Approximate values from a learned model for materials that may not exist (not simulated directly)

Calculations on the (01-11) surface plane of Cs3KAg2H6 (P-3m1, #164) with ML-r2SCAN+rVV10 yield a surface formation energy of 0.26 J m-2.
With ML-r2SCAN meta-GGA, we obtain for the (210) surface of GaCaAg (Pnma) a surface formation energy of 0.82 J m-2.
Calculations on the (100) surface plane of AgCaTeS2 (C2/m, #12) with ML-r2SCAN+rVV10 yield a surface formation energy of 0.36 J m-2.
Calculations on the (01-13) surface plane of Lu4Mn2VPd4 (P3m1, #156) with ML-r2SCAN meta-GGA yield a surface formation energy of 1.47 J m-2.
With ML-r2SCAN meta-GGA, we obtain for the (010) surface plane of Hf3Sc2Ga3BiO15 (Pnnm, #58) a surface formation energy of 1.10 J m-2.
Calculations on the (401) surface of Zn6GeO8 (Cmmm) with ML-r2SCAN meta-GGA yield a surface formation energy of 0.97 J m-2.
With ML-r2SCAN+U, we obtain for the (105) surface of Cs6Fe9O16 (I4/mmm) a surface formation energy of 0.59 J m-2.
With ML-r2SCAN+rVV10, we obtain for the (001) surface plane of Sc2BNi2 (I4/mmm, #139) a surface formation energy of 1.71 J m-2.
With ML-r2SCAN meta-GGA, we obtain for the (100) surface of RuWO5 (P21) a surface formation energy of 0.88 J m-2.
With ML-r2SCAN+rVV10, we obtain for the (0001) surface plane of ZnNb2S4 (R-3m, #166) a surface formation energy of 0.19 J m-2.
With ML-r2SCAN+rVV10, we obtain for the (130) surface plane of AgSnBr3 (I4/m, #87) a surface formation energy of 0.19 J m-2.
With ML-r2SCAN meta-GGA, we obtain for the (101) surface plane of LiGeSiN3 (Cc, #9) a surface formation energy of 2.00 J m-2.